Machine-learning estimates, not calculations

VTc(100) grown on Ni₂In₃(0001) by surrogate r2SCAN+rVV10 -> work of interfacial separation 3.08 J/m²